A fitted model's guesses:

Formula & Space group & Case & Theory & Remark & Result \\
\hline
Zn₃O₉S₂ & P2₁/m, monoclinic & point defect Ag_Zn, in the growth environment that most promotes this defect & ML-r²SCAN with HSE06 band edges & further charges may be stable & formation energy with the Fermi level at midgap 0.68 eV \\
Ti₀.₈₂Nb₀.₁₈O₁.₁₆N₀.₆₂ glass & - & - & ML-r²SCAN+rVV10 & a learned potential made the glass & mass density 4.37 g/cm3 \\
LaAgSe₂ & R3̄m, rhombohedral & - & ML-DFT (r2SCAN) & - & formation energy per atom -1.44 eV/atom \\
V₂Ta₂NiO₁₁ & R3̄m, rhombohedral & Ta and V on each other's sites, charge: 0 & ML-DFT (r2SCAN) & - & formation energy of a pair of neighbouring anti-site defects 1.53 eV \\
Pt₃Zr₈ON₄ & R3̄m, rhombohedral & - & ML-DFT (r2SCAN) & - & elastic shear modulus 84 GPa \\
CaTe(BF4)F6 & P21/c & - & ML-DFT (r2SCAN) & - & formation energy per atom -2.90 eV/atom \\
Pt(001) deposited on MoN(101̄1) & - & - & ML-r²SCAN+rVV10 & this method failed a lab check & work of interfacial separation per unit area 4.01 J m-2 \\
TiC & P2/m & (20-1) surface & ML-DFT (r2SCAN) & - & WF 4.62 eV \\
Ag₄₅Te₃₃Ge₁₅Se₇ glass & - & - & ML-r²SCAN+rVV10 & a learned potential made the glass & mass density 7.19 g/cm3 \\
Pd₈TcCr₂ & C2/m, monoclinic & - & ML-DFT (r2SCAN) & - & estimated band-gap energy 0.00 eV \\
Mn₂CaO₄ & P4/nmm, tetragonal & - & ML-r²SCAN+U & - & bulk modulus 127 GPa \\
ZnO-doped TiO₂ glass (12 mol% ZnO) & - & - & ML-r²SCAN with HSE06's shift & a learned potential made the glass; this method failed a lab check & estimated E_Tauc 4.00 eV \\
rhombohedral YOF(0001)/tetragonal Cu₂ZnGeSe₄(101) junction & - & - & ML-r²SCAN+rVV10 with HSE06 band edges & - & valence-band edge of YOF above that of Cu₂ZnGeSe₄ -2.56 eV \\
InPd₂Li₂ & R3̄m, rhombohedral & (101̄4) surface plane & ML-r²SCAN+rVV10 & - & WF 3.59 eV \\
fcc Ni(111)/rhombohedral Tl₂O(0001) stack & - & - & ML-r²SCAN+rVV10 with HSE06 band edges & this method failed a lab check & Schottky barrier to the conduction band -0.20 eV \\
ordered ZnSnSb₁.₅As₀.₅ & C2, monoclinic & (0 0 1) surface plane & an ML model of the study of adsorption in HSE06+D4 (starting from r²SCAN's structures) & - & HSE06+D4 adsorption energy of sulfur -0.37 eV \\
RbKAl2O4 & P63/mmc & - & ML-hybrid DFT (HSE06) & - & formation energy per atom -2.53 eV/atom \\
ZnCuMg & P4̄m2, tetragonal & (1 0 1) surface plane & ML-DFT (r2SCAN) & - & WF 3.80 eV \\
PtBi on a GaP(100) substrate & - & - & ML-r²SCAN with HSE06 band edges & this method failed a lab check & Schottky barrier to the conduction band 1.36 eV \\
VAu₃Se₄ & P4̄3m, cubic & - & ML-DFT (r2SCAN) & - & r2SCAN high-frequency relative permittivity 9.0 \\
Sn₃BaGe & P4/nmm, tetragonal & Sn and Ge on each other's sites, charge: 0 & ML-DFT (r2SCAN) & - & formation energy of a pair of neighbouring anti-site defects 0.14 eV \\
PtTe₂ on a SiGe(110) substrate & - & - & ML-r²SCAN with HSE06 band edges & this method failed a lab check & Schottky barrier to the conduction band 0.69 eV \\
Zr₆₂N₂₈P₁₀ glass & - & - & ML-DFT (r2SCAN) & a learned potential made the glass; the modulus is about 15% above a fully relaxed glass's & Young's modulus E 157 GPa \\
AmPrSr₃O₆ & R3̄c, rhombohedral & interstitial Sr diffusion, ion charge: 2, path: the easiest & ML-r²SCAN on a learned potential's paths & - & activation barrier for hopping 0.50 eV \\
AgBiSe2 & Pnma & interstitial H, in the growth that favours it most & ML-r²SCAN+rVV10 with HSE06 band edges & further charges may be stable & formation energy with the Fermi level at midgap 1.22 eV \\
AgCoPO4 & Pnma & at 300 K & ML-r²SCAN+U & - & lattice thermal conductivity κ_l in the absence of isotopic disorder 1.83 W/m-K \\
CuSb4GeS8 & F-43m & Cu migration by the interstitial mechanism, path: the easiest & ML-r²SCAN on a learned potential's paths & - & activation barrier for hopping 0.31 eV \\
V₃Mg₂Ba₆SbO₁₈ & P3m1, trigonal & - & ML-DFT (r2SCAN) & without LO-TO splitting & highest optical phonon frequency at Γ 880 cm⁻¹ \\
Se₆₂S₂₀As₁₃Mg₅ glass & - & - & ML-r²SCAN+rVV10 & a learned potential made the glass & mass density 3.81 g/cm3 \\
Sc6Zn2N & Fm-3m & - & ML-DFT (r2SCAN) & - & bulk modulus 83 GPa \\
Cs6Mg2Te3S2 & P-421m & - & ML-r²SCANh & without LO-TO splitting & highest optical phonon frequency at Γ 343 cm⁻¹ \\
AuGa₂ on a Ge(110) substrate & - & - & ML-DFT (r2SCAN) & - & specific interfacial energy 0.67 J m-2 \\